compound; symmetry; method; reflectance (450 nm) [%]
Cu2Si; P-62m; ML-DFT (r2SCAN); 60.2
YNb2Zn9Cu2Sn; C2/m; ML-DFT (r2SCAN); 50.0